# A fitted model's guesses (not first-principles results)

Calculations on La3Cu14SbC8Se21 in R3m (at 300 K) with ML-r2SCAN meta-GGA yield a monoisotopic lattice thermal conductivity of 0.6 W m⁻¹ K⁻¹.